Predictions of a model fitted to DFT for known or invented materials:

ML-r2SCAN+rVV10 gives bilayer LuI3 (remark: this method failed a lab check) an interlayer separation energy of 0.18 J m⁻². ML-r2SCAN+rVV10 gives bilayer TaSe3 (remark: this method failed a lab check) an interlayer separation energy of 0.38 J m⁻². ML-r2SCAN+rVV10 gives bilayer ScHI (remark: this method failed a lab check) an interlayer separation energy of 0.25 J m⁻². ML-r2SCAN+rVV10 predicts that bilayer GeBi2Te4 (remark: this method failed a lab check) has an interlayer separation energy of 0.31 J m⁻².